Calculated results with some random noise added

With approximate hybrid DFT (HSE06), we obtain for the Mg-N pair (MgHf–NO) in monoclinic hafnium(IV) oxide [P2₁/c, #14] a (0/1+) level relative to the valence band maximum of 2.2 eV.